Estimated by a model fitted to DFT

At the estimated r2SCAN+rVV10 level, GaF₃(0001) on Y₆WO₁₂(10-11) shows a work of separation of 1.4 J/m².

At the estimated r2SCAN+rVV10 level, NiAl(110) on Pt(111) shows a work of separation of 4.2 J/m².

At the estimated r2SCAN+rVV10 level, Pr₂O₂S(0001) on SrZn₂P₂(0001) shows a work of separation of 1.5 J/m².

At the estimated r2SCAN+rVV10 level, AlInN₂(010) [wurtzite (10-10)] on SrO(100) shows a work of separation of 0.9 J/m².

According to estimated r2SCAN+rVV10, Cd(10-10) on AgIn₅Se₈(001) (remark: this method failed a lab check: work of separation) has a work of separation of 0.6 J/m².

At the estimated r2SCAN+rVV10 level, Ru₂Si(100) on MgSe(100) (remark: this method failed a lab check: work of separation) shows a work of separation of 2 J/m².

At the estimated r2SCAN+rVV10 level, Pt₂Si₃(0001) on Nb₃Te(111) shows a work of separation of 4.3 J/m².

At the estimated r2SCAN+rVV10 level, ZrMo₂(111) on Ti₂GaN(0001) shows a work of separation of 5.8 J/m².

According to estimated r2SCAN+rVV10, Be(0001) on MoO2(100) (tugarinovite structure) (remark: this method has passed no lab check, and failed one on pairs that react) has a work of separation of 2 J/m².

According to estimated r2SCAN+rVV10, Sc(0001) on MgO(110) (remark: this method failed a lab check: a work of adhesion's change between two substrates) has a work of separation of 2.4 J/m².

According to estimated r2SCAN+rVV10, CaZn₂As₂(0001) on Rb₂TeCl₆(111) has a work of separation of 0.4 J/m².

According to estimated r2SCAN+rVV10, Pbam Ru5Si3(100) on R-3m NaTmS2(0001) (remark: this method failed a lab check: work of separation) has a work of separation of 1.2 J/m².

At the estimated r2SCAN+rVV10 level, Zr₃Al₃C₅(0001) on Ti₃AlN(110) shows a work of separation of 3.3 J/m².

According to estimated r2SCAN+rVV10, TiN(001) on HfSi₂(101) (remark: this method has passed no lab check, and failed one on pairs that react) has a work of separation of 1.5 J/m².

According to estimated r2SCAN+rVV10, Pnnm Pd2B(101) on Cmcm TlI(010) (remark: this method failed a lab check: work of separation) has a work of separation of 0.8 J/m².

According to estimated r2SCAN+rVV10, Nb₂GaC(0001) on V₃Ge(111) has a work of separation of 4.3 J/m².

At the estimated r2SCAN+rVV10 level, Cmcm HfGe2(001) on I-42d ZnSnSb2(110) (remark: this method failed a lab check: work of separation) shows a work of separation of 1.1 J/m².

At the estimated r2SCAN+rVV10 level, Pm-3m Pd3Sn(100) on C2/m Al2O3(100) (remark: this method failed a lab check: work of separation) shows a work of separation of 1 J/m².

According to estimated r2SCAN+rVV10, Ta₅Si₃(110) on CdZnTe₂(100) [zincblende (110)] (remark: this method failed a lab check: work of separation) has a work of separation of 2 J/m².

According to estimated r2SCAN+rVV10, Cmmm Ta5B6(111) on Pm-3m Ti3InN(100) has a work of separation of 3.7 J/m².

At the estimated r2SCAN+rVV10 level, RuO₂(101) on LaCuO₂(11-20) (remark: this method failed a lab check: work of separation) shows a work of separation of 1 J/m².

According to estimated r2SCAN+rVV10, LaCd(110) on TaN(10-11) (P-62m) has a work of separation of 2.8 J/m².

At the estimated r2SCAN+rVV10 level, Ti(0001) on LaAlO₃(10−10) (remark: this method failed a lab check: a work of adhesion's change between two substrates) shows a work of separation of 2.2 J/m².

At the estimated r2SCAN+rVV10 level, VTc(111) on RbLuSe₂(0001) (remark: this method failed a lab check: work of separation) shows a work of separation of 0.5 J/m².

According to estimated r2SCAN+rVV10, NbRh₃(110) on AlGaAs₂(100) [zincblende (110)] (remark: this method failed a lab check: work of separation) has a work of separation of 3.5 J/m².

At the estimated r2SCAN+rVV10 level, Zn(0001) on Zr-ended Zr2SnC(0001) (211 MAX structure) (remark: this method has passed no lab check, and failed one on pairs that react) shows a work of separation of 3 J/m².

At the estimated r2SCAN+rVV10 level, Pt₃Si(11-1) on Hf₂Si(001) shows a work of separation of 5.1 J/m².

According to estimated r2SCAN+rVV10, PtCoO₂(0001) on TaON(100) (remark: this method failed a lab check: work of separation) has a work of separation of 2.8 J/m².

According to estimated r2SCAN+rVV10, In(101) on PdSb₂(111) has a work of separation of 2.1 J/m².

At the estimated r2SCAN+rVV10 level, NbRh₃(110) on HfIr₃(100) shows a work of separation of 5.9 J/m².

According to estimated r2SCAN+rVV10, I4/mmm NbPd3(001) on P63/mmc La(0001) has a work of separation of 3 J/m².

According to estimated r2SCAN+rVV10, P4/mmm TiAlN2(110) [rock salt (100)] on P-43n Ag3PO4(100) (remark: this method failed a lab check: work of separation) has a work of separation of 2.1 J/m².